Estimates, from a fitted model

For each compound: ML-estimated elastic constant C11 [GPa]; ML-estimated thermal conductivity [W m⁻¹ K⁻¹]
Fe₂.₇₂Ti₀.₂₈O₄, 271 5.2
Fe₀.₂₃Hf₀.₇₇, 181 6.3
Ni₀.₇₆Zn₀.₂₄, 212 56
F21 Na2 Sb3 Ti1, 36.3 1.40
Co₀.₆₃Pt₁.₃₇, 360 56
Mo₃Sb₂.₆S₄.₄, 164 7.1
Ga1 Na1 S2 (I4̄2d), 80 4.02
Cs3 Rh1 Ti2, 25.8 4.23
Bi12 Ce1 Fe4, 97 1.27
Cu₀.₂₉Ag₀.₇₁, 140 329
Al1 Cr1 Fe1, 276 12.3
V2.76Fe0.24O, 333 10.0
Ta0.985S0.8Te1.2, 96 4.66
Ca3 O9 Sb2 Zn1, 237 2.56
Cr1.9Nb1.1, 326 29.2
Cu1 In5 Yb1, 99 38.6
Cs2FeH6K, 36.8 1.19
Ba5 F1 O12 P3, 107 1.71
Ge12Nb, 142 15.4
Ni₃.₀₄Al₀.₈₆₂₄Ge₀.₀₁₇₆Ta₀.₀₈ (Pm3̄m), 235 21.0
Co3 Nd3 O23 Rb12 Si4, 98 1.07
Li₂S₀.₂₅O₀.₇₅, 124 8.3
Cs1 Rb1 S1, 29.5 0.75
Be2.8Ca0.2N2, 382 12.0